Estimated by a model fitted to DFT

Formula	Symmetry	Case	Functional	Remark	Result
wurtzite AlN	P63mc	Ge occupying one Al site next to the K_i defect	surrogate HSE06	-	binding energy (positive if they attract) (between neutral defects) 2.45 eV
monoclinic ZrO2	P21/c	Se_O-V_Zr complex	estimated HSE06	shallow levels aren't counted	depth of the -2/-4 level below the CBM 2.11 eV
HfZrO4	Pc	complex of carbon on the oxygen site and strontium on the hafnium site, an ordered alloy	ML-estimated HSE06	-	binding energy (positive if they attract) (C_O(-2) + Sr_Hf(-2) → C_O–Sr_Hf(-4)) -1.28 eV
zinc-blende GaAs	-	Al on Ga's site next to interstitial Cu	ML-estimated HSE06	-	neutral complex dissociation energy 0.07 eV